Machine-learning estimates, not calculations

crystal	space group	case	theory	migration barrier [eV]
rutile GeO2	-	diffusion of oxygen-site nitrogen via oxygen vacancies, 1- charge state	ML-r2SCAN	3.66
4H-SiC	-	indium diffusing interstitially, 3+ charge state	ML-predicted r2SCAN	2.71
MoS2	P63/mmc	H migration by the interstitial mechanism, bulk 2H, charge +1	ML-predicted r2SCAN	0.54
BAs	F-43m	Re migration by the interstitial mechanism, zinc-blende, charge +2	estimated r2SCAN	2.08